Surrogate-model predictions

- BN (F-43m), substitutional Mo on the B sublattice beside Be substituting for B: surrogate HSE06 binding energy (Fermi level at mid-gap) 0.88 eV
- zinc-blende InP (F-43m), single Be atom replacing In and one Ga atom in place of a host P atom side by side: estimated HSE06 (remark: shallow levels aren't counted) (+1/0) level measured from the valence band maximum 0.46 eV